Q: What does ML-DFT-r2SCAN give for Lu$_{2}$Ta$_{2}$B$_{8}$AsIr$_{3}$Ru$_{5}$ (space group P$\bar{3}$m1, #164)?
A: The shear modulus G is 115 GPa.

Q: What does ML-DFT-HSE06 give for ZnPuF$_{6}$ (space group Fm$\bar{3}$m, #225)?
A: The predicted energy gap is 3.82 eV.

Task: estimate the ML-r²SCAN+rVV10 result for In$_{2}$Ga$_{5}$As$_{3}$Se$_{5}$S$_{3}$ (space group P2$_{1}$/c, #14).
Answer: predicted energy gap 1.42 eV

Q: What does ML-DFT-r2SCAN give for ZrNi2B2 (space group Pccn)?
A: The Drude plasma energy ħΩ_p is 3.54 eV.

Q: What does ML-r²SCAN and PBEsol+U give for Mg$_{3}$Be$_{4}$ON$_{4}$ (space group R$\bar{3}$m, #166)?
A: The static ε$_{r}$ is 12.3.

Task: estimate the ML-evGW0 result for CsNa$_{3}$Al$_{4}$S$_{6}$ (space group C2/m, #12).
Answer: predicted energy gap 3.93 eV

Task: estimate the ML-DFT-r2SCAN result for Ca$_{2}$LaSc$_{3}$Ga$_{10}$Fe$_{2}$Co$_{2}$ (space group Cm, #8).
Answer: K$_{0}$ 79 GPa

Task: estimate the ML-r²SCAN+rVV10 result for amorphous Si24As31Sb9Ga36 (remark: a learned potential made the glass).
Answer: per-atom formation energy -0.07 eV/atom

Q: What does ML-DFT-HSE06 give for C28H38Br2Mn2N2P2PtS2 (space group P-1)?
A: The predicted energy gap is 3.65 eV.

Q: What does ML-DFT-r2SCAN give for W$_{5}$S$_{4}$ (space group I4/m, #87)?
A: The electron-phonon resistivity at 300 K is 66 μΩ-cm.

Q: What does ML-r²SCAN+rVV10 give for non-crystalline Zn$_{0.5}$Si$_{0.31}$Ba$_{0.19}$O$_{1.31}$ (remark: a learned potential made the glass)?
A: The E-modulus is 64 GPa.

Q: What does ML-DFT-HSE06 give for Na6Li2U3AuO12 (space group P-1)?
A: The predicted energy gap is 2.92 eV.

Q: What does ML-r²SCAN+rVV10 give for the orthorhombic BaI$_{2}$ (001)/cubic InP (110) interface (remark: this method failed a lab check)?
A: The work of separation is 0.39 J m⁻².

Q: What does ML-DFT-PBEsol give for AgCd (space group Cmmm, #65)?
A: The K$_{0}$ is 92 GPa.

Q: What does ML-r²SCAN+rVV10 give for amorphous Fe51Al49 oxynitride with 49% N (remark: a learned potential made the glass)?
A: The E-modulus is 151 GPa.

Task: estimate the ML-r²SCAN+rVV10 with HSE06 band edges result for a film of Ti (0001) on BaO (110).
Answer: E$_{c}$ − E$_{F}$ at the interface -0.16 eV